Estimates for ideal, clean interfaces

formula & method & remark & ideal work of separation (W$_{sep}$) [J m⁻²] \\
\hline
orthorhombic BaZnF$_{4}$(010)/tetragonal CuAlTe$_{2}$(110) junction & ML-estimated r2SCAN+rVV10 & - & 0.65 \\
orthorhombic SrGa$_{2}$Te$_{4}$(010)/cubic CaF$_{2}$(111) junction & ML-estimated r2SCAN+rVV10 & - & 0.31 \\
orthorhombic BiTaO$_{4}$(010)/tetragonal SnO$_{2}$(101) junction & ML-estimated r2SCAN+rVV10 & - & 0.61 \\
cubic LiF(100)/monoclinic In$_{2}$Si$_{2}$O$_{7}$(110) junction & ML-estimated r2SCAN+rVV10 & - & 0.7 \\
cubic TmIn$_{3}$(110)/rhombohedral RbSmO$_{2}$(10$\bar{1}$4) junction & ML-estimated r2SCAN+rVV10 & this method failed a lab check: work of separation & 0.89 \\
trigonal IrGe$_{4}$(0001)/4H SiC(0001)B junction & ML-estimated r2SCAN+rVV10 & this method failed a lab check: work of separation & 3.44 \\
orthorhombic V$_{2}$B$_{3}$(010)/rhombohedral LiRhO$_{2}$(0001) junction & ML-estimated r2SCAN+rVV10 & this method failed a lab check: work of separation & 1.5 \\
hexagonal Ti(10$\bar{1}$0)/cubic Cu(100) junction & ML-estimated r2SCAN+rVV10 & - & 4.06 \\
cubic Si(110)/rhombohedral NaInS$_{2}$(10$\bar{1}$4) junction & ML-estimated r2SCAN+rVV10 & - & 0.93 \\
cubic ZrRh$_{3}$(110)/cubic Co$_{2}$FeAl(110) junction & ML-estimated r2SCAN+rVV10 & - & 4.53 \\
cubic CoSi$_{2}$(110)/rhombohedral LaAlO$_{3}$(11$\bar{2}$0) junction & ML-estimated r2SCAN+rVV10 & this method failed a lab check: work of separation & 1.78 \\
cubic LiF(100)/monoclinic Cu$_{2}$SnS$_{3}$(010) junction & ML-estimated r2SCAN+rVV10 & - & 0.32 \\
cubic LaMg(100)/cubic Ta(110) junction & ML-estimated r2SCAN+rVV10 & - & 2.49 \\
tetragonal TaAs(001)/cubic Ir(110) junction & ML-estimated r2SCAN+rVV10 & - & 5.69 \\
cubic TbHg(111)/orthorhombic BaSi$_{2}$O$_{5}$(100) junction & ML-estimated r2SCAN+rVV10 & this method failed a lab check: work of separation & 1.13 \\
tetragonal TaNi$_{2}$(112)/cubic SnF$_{3}$(100) junction & ML-estimated r2SCAN+rVV10 & this method failed a lab check: work of separation & 2.81 \\